## ordered Al$_{0.5}$In$_{0.5}$AgTe$_{2}$ [P2$_{1}$], point defect N$_\text{Te}$
ML-r2SCAN with HSE06 band edges results
remark: further charges may be stable
transition level ε(0/-1) measured from the VBM: 0.02 eV